| Formula | Space group | System | Method | Remark | Result |
|---|---|---|---|---|---|
| β-AlGaO3/β-AlIn0.5Ga0.5O3 on β-Ga2O3(001) | - | - | an ML model of a dielectric-dependent hybrid + spin-orbit coupling | this method failed a lab check | valence-band offset (β-AlGaO3 minus β-AlIn0.5Ga0.5O3) -0.17 eV |
| SrHfN2 | R-3m | Au on Hf's site, in the growth that favours it most | ML-r2SCAN with HSE06 band edges | further charges may be stable | E_form (EF at midgap) 5.04 eV |